Formula	Space group	Method	Estimated volumetric deformation potential of the energy gap [eV]
Cu4GaTiBa4O12	No. 91	ML-r2SCAN+U	-0.60
RhCaF6	No. 149	ML-r2SCAN	0.42
CoRb3F6	No. 12	ML-r2SCAN+U	0.07
Ni2Co3TiN6O24	No. 1	ML-r2SCAN+U	-0.24
ZrCs5P3	No. 144	ML-r2SCAN+rVV10	-0.62
VK2PO3F4	No. 14	ML-r2SCAN+U	0.03
ZnW2O7	P21	ML-r2SCAN	1.49
C7H8CuIS2O2	No. 2	ML-r2SCAN+rVV10	0.38
KZnAu3C6N6	No. 149	ML-r2SCAN	6.32
FeMg14GeO16	No. 47	ML-r2SCAN+U	-0.95
AgBTe2	P-1	ML-r2SCAN+rVV10	3.58
Ta2Zn3O8	No. 166	ML-r2SCAN	-2.11
ZrPt2O6	No. 162	ML-r2SCAN	-2.29
Al7Sn3H7Se17S	P1	ML-r2SCAN	1.31
Sn6Cs6Ge2Te4S9	No. 79	ML-r2SCAN+rVV10	2.90
AgBS2	No. 4	ML-r2SCAN+rVV10	2.25